At the ML-r2SCAN with HSE06's shift level, amorphous Te72Ag17Se11 (remark: a learned potential made the glass; this method failed a lab check) shows a predicted Tauc gap of 0.35 eV.
According to ML-r2SCAN with HSE06's shift, amorphous SiO2-TiO2-Al2O3-ZnO (molar ratio 47.3:36.3:9.9:6.6) (remark: a learned potential made the glass; this method failed a lab check) has a predicted Tauc gap of 4.51 eV.
At the ML-r2SCAN with HSE06's shift level, amorphous Si71Al18Ba11 oxynitride with 59% N (remark: a learned potential made the glass; this method failed a lab check) shows a predicted Tauc gap of 4.75 eV.
According to ML-r2SCAN with HSE06's shift, amorphous GeO2-Y2O3 (molar ratio 69.3:30.7) (remark: a learned potential made the glass; this method failed a lab check) has a predicted Tauc gap of 4.86 eV.
According to ML-r2SCAN with HSE06's shift, amorphous SiO2-HfO2-Ta2O5 (molar ratio 53.6:34.6:11.7) (remark: a learned potential made the glass; this method failed a lab check) has a predicted Tauc gap of 5.27 eV.
At the ML-r2SCAN with HSE06's shift level, amorphous B70Al18Si12 oxynitride with 50% N (remark: a learned potential made the glass; this method failed a lab check) shows a predicted Tauc gap of 4.91 eV.
At the ML-r2SCAN with HSE06's shift level, amorphous ZrO2-La2O3-Ta2O5-GeO2 (molar ratio 41.6:20.1:14.1:24.2) (remark: a learned potential made the glass; this method failed a lab check) shows a predicted Tauc gap of 5.14 eV.
According to ML-r2SCAN with HSE06's shift, amorphous Si0.47La0.33Al0.2O1.26N0.32 (remark: a learned potential made the glass; this method failed a lab check) has a predicted Tauc gap of 4.95 eV.
According to ML-r2SCAN with HSE06's shift, amorphous In21Ag8Se71 (remark: a learned potential made the glass; this method failed a lab check) has a predicted Tauc gap of 1.02 eV.
According to ML-r2SCAN with HSE06's shift, amorphous S45Sb39Ta16 (remark: a learned potential made the glass; this method failed a lab check) has a predicted Tauc gap of 1.09 eV.
At the ML-r2SCAN with HSE06's shift level, amorphous S37Ge26Sb25Ga12 (remark: a learned potential made the glass; this method failed a lab check) shows a predicted Tauc gap of 0.59 eV.
According to ML-r2SCAN with HSE06's shift, amorphous Ta74Lu26 oxide (remark: a learned potential made the glass; this method failed a lab check) has a predicted Tauc gap of 4.77 eV.
At the ML-r2SCAN with HSE06's shift level, amorphous Ge20Sb15Se65 (remark: a learned potential made the glass; this method failed a lab check) shows a predicted Tauc gap of 1.68 eV.
According to ML-r2SCAN with HSE06's shift, amorphous Se80As14Ge6 (remark: a learned potential made the glass; this method failed a lab check) has a predicted Tauc gap of 1.58 eV.
According to ML-r2SCAN with HSE06's shift, amorphous Al0.67Si0.17La0.08Hf0.08O0.71N0.61 (remark: a learned potential made the glass; this method failed a lab check) has a predicted Tauc gap of 4.48 eV.
At the ML-r2SCAN with HSE06's shift level, amorphous Y0.51Hf0.49O1.14N0.4 (remark: a learned potential made the glass; this method failed a lab check) shows a predicted Tauc gap of 3.71 eV.
At the ML-r2SCAN with HSE06's shift level, amorphous ZrO2-SiO2-SrO (molar ratio 61:21:18) (remark: a learned potential made the glass; this method failed a lab check) shows a predicted Tauc gap of 5.37 eV.
According to ML-r2SCAN with HSE06's shift, amorphous Al2O3-Y2O3-P2O5 (molar ratio 50:38:12) (remark: a learned potential made the glass; this method failed a lab check) has a predicted Tauc gap of 6.04 eV.
At the ML-r2SCAN with HSE06's shift level, amorphous P2O5-Al2O3-TiO2 (molar ratio 47.9:23.1:29.1) (remark: a learned potential made the glass; this method failed a lab check) shows a predicted Tauc gap of 4.37 eV.
According to ML-r2SCAN with HSE06's shift, amorphous B2O3-HfO2-P2O5 (24.6 mol% HfO2 and 8.8 mol% P2O5, balance B2O3) (remark: a learned potential made the glass; this method failed a lab check) has a predicted Tauc gap of 6.72 eV.
At the ML-r2SCAN with HSE06's shift level, amorphous TiO2-Nb2O5-Ta2O5-GeO2 (molar ratio 57.5:15:10:17.5) (remark: a learned potential made the glass; this method failed a lab check) shows a predicted Tauc gap of 4.19 eV.
According to ML-r2SCAN with HSE06's shift, amorphous In65Fe27Se8 (remark: a learned potential made the glass; this method failed a lab check) has a predicted Tauc gap of 1.16 eV.
At the ML-r2SCAN with HSE06's shift level, amorphous Se63Si26Ge11 (remark: a learned potential made the glass; this method failed a lab check) shows a predicted Tauc gap of 2.06 eV.
According to ML-r2SCAN with HSE06's shift, amorphous Te67Si18In15 (remark: a learned potential made the glass; this method failed a lab check) has a predicted Tauc gap of 1.01 eV.